Estimated by a model fitted to DFT

Task: estimate the estimated r2SCAN+rVV10 result for fluorite-type nickel disilicide (110) on top of fluorite-type PtIn2(111).
Answer: work of separation 1.61 J/m²

Q: What does estimated r2SCAN+rVV10 give for cubic PtAl(110) on top of orthorhombic beryllium silicon nitride (010) (remark: this method failed a lab check: work of separation)?
A: The work of separation is 2.19 J/m².

Q: What does estimated r2SCAN+rVV10 give for lead(111)/ruthenium diboride (210) (remark: this method has passed no lab check, and failed one on pairs that react)?
A: The work of separation is 1.59 J/m².

Q: What does estimated r2SCAN+rVV10 give for hexagonal hafnium(10-10) on top of bcc cesium(100)?
A: The work of separation is 0.84 J/m².